ML-r²SCAN gives VCaSn2 (P4/nmm, no. 129) a ħω_p (max) of 4.19 eV.

ML-r²SCAN predicts that PdGe (I41/amd) has a N(E_F) of 0.323 per eV per atom.